Within ML-r2SCAN, Ca3Be2Si3Ag6W [No. 81] is found to have an α_s (opaque sample) of 44.3 %. Y8AsTe4S3 [Pmm2] was studied in ML-r2SCAN+rVV10, where its α_s (opaque sample) equals 54.4 %. Cr10Sn3Ge3N [Pm] was studied in ML-r2SCAN, where its α_s (opaque sample) equals 47.6 %. Within ML-r2SCAN, the radium chromium oxide RaCrO3 [No. 225] is found to have an α_s (opaque sample) of 76.3 %.